Surrogate-model predictions

Task: estimate the ML-estimated HSE06 result for the N–K complex (N_i–K_i) in diamond cubic silicon [Fd-3m, no. 227] (remark: shallow levels aren't counted).
Answer: (2+/+) thermodynamic transition level above the valence band edge 0.11 eV

Task: estimate the ML-estimated HSE06 result for Ca on Be's site next to interstitial Co in wurtzite BeO [P63mc] (remark: shallow levels aren't counted).
Answer: (3+/2+) thermodynamic transition level above the valence band edge 0.95 eV

Q: What does ML-HSE06 give for the Cu–Sn complex (Cu_i–Sn_Ga) in beta-gallium oxide [C2/m, no. 12] (remark: shallow levels aren't counted)?
A: The (2+/0) thermodynamic transition level above the valence band edge is 3.58 eV.

Task: estimate the ML-predicted HSE06 result for the W–Sr complex (W_Zr–Sr_Zr) in m-zirconia (remark: shallow levels aren't counted).
Answer: (2-/3-) thermodynamic transition level above the valence band edge 5.2 eV

Q: What does ML-estimated HSE06 give for the W–W complex (W_Hf–W_Hf) in monoclinic hafnium oxide [P21/c, no. 14] (remark: shallow levels aren't counted)?
A: The (+/0) thermodynamic transition level above the valence band edge is 3.57 eV.

Task: estimate the ML-estimated HSE06 result for Ag on Si's site next to interstitial C in alpha-quartz SiO2 [P3221] (remark: shallow levels aren't counted).
Answer: (-/2-) thermodynamic transition level above the valence band edge 4.65 eV

Q: What does ML-HSE06 give for the Cr–Nb complex (Cr_i–Nb_Si) in 3C-silicon carbide (remark: shallow levels aren't counted)?
A: The (2+/+) thermodynamic transition level above the valence band edge is 1.02 eV.

Q: What does surrogate HSE06 give for the complex formed by a vanadium interstitial defect and an Y-on-Sc substitution in cubic scandium oxide (remark: shallow levels aren't counted)?
A: The (0/-) thermodynamic transition level above the valence band edge is 5.14 eV.

Q: What does ML-predicted HSE06 give for the Na–Ga complex (Na_i–Ga_B) in zinc blende boron nitride (remark: shallow levels aren't counted)?
A: The (+/0) thermodynamic transition level above the valence band edge is 4.79 eV.

Q: What does surrogate HSE06 give for the Hf–Ga complex (Hf_Ga–Ga_As) in zinc blende gallium arsenide [F-43m, no. 216] (remark: shallow levels aren't counted)?
A: The (0/-) thermodynamic transition level above the valence band edge is 0.42 eV.

Q: What does estimated HSE06 give for the vacancy–Be complex (V_Hf–Be_Hf) in monoclinic ordered Hf0.5Zr0.5O2 [Pc, no. 7] (alloy in an ordered configuration) (remark: shallow levels aren't counted)?
A: The (4-/6-) thermodynamic transition level above the valence band edge is 2.43 eV.

Task: estimate the ML-predicted HSE06 result for the H–Y complex (H_i–Y_Al) in α-alumina [R-3c, no. 167] (remark: shallow levels aren't counted).
Answer: (+/-) thermodynamic transition level above the valence band edge 5.42 eV